Calculated results with some random noise added

bixbyite Y2O3, substitutional calcium on the yttrium sublattice
functional: approximate HSE06
remark: the host may rearrange around Ca_Y(+1)
ε(+1/0) − E_V: -0.04 eV

diamond (C), nearest-neighbour pair of Mg substituting for C and the Si_C substitutional defect
functional: approximate HSE06
(0/-1) level measured from the valence band maximum: 4.27 eV